Surrogate-model predictions

CsCl-type TmTl(110) on a cubic YH2(111) substrate
functional: surrogate r2SCAN+rVV10
ideal work of separation (W_sep): 1.49 J/m^2

rhombohedral NaTlO2(10-14) on a cubic K2SnCl6(110) substrate
functional: surrogate r2SCAN+rVV10
ideal work of separation (W_sep): 0.23 J/m^2